Neural-network predictions for materials that may not exist

ML-DFT-HSE06 run on Sr3Ge2Fe6O16(011) surface (P-1, #2), from the bulk band edges finished: IP = 6.8 eV
ML-r2SCAN+U run on SrLa3Co2O8 (P1, #1) finished: CBM effective mass = 2.2 m_e
ML-DD-RSH-CAM run on C9H15N3O (P-1), Au on N's site (remark: further charges may be stable) finished: (+/0) thermodynamic transition level above the valence band edge = 1.8 eV
ML-r2SCAN+rVV10 run on La2FeAs2 (P4/mbm) finished: plasma frequency ω_p = 1.5 eV
ML-DFT-r2SCAN run on calcium pyroselenite (Pbca, #61), calculated at 300 K finished: isotope-pure lattice thermal conductivity (LTC) = 1.1 W/(m·K)
ML-r2SCAN+rVV10 run on orthorhombic Mo2C (111) on top of rhombohedral CuGaO2 (11-20) (remark: this method failed a lab check) finished: ideal work of separation (W_sep) = 2.5 J/m2
ML-DFT-r2SCAN run on Zr4IrZn (I422, #97) finished: plasma frequency ω_p = 2.8 eV
ML-HSE06 with spin–orbit coupling run on Al0.6875Ga0.3125As/GaAs0.9375Sb0.0625 on InAs(110) (remark: this method failed a lab check) finished: VBO (Al0.6875Ga0.3125As − GaAs0.9375Sb0.0625) = -0.4 eV